Output of a DFT surrogate:

We ran ML-HSE06 on cubic Mg$_{4}$Se$_{3}$S (Pm-3m, no. 221) and found that its estimated band gap is 2.86 eV.
When Nb3SbS6 (P63/mcm) is calculated with ML-HSE06, the estimated band gap is 0.00 eV.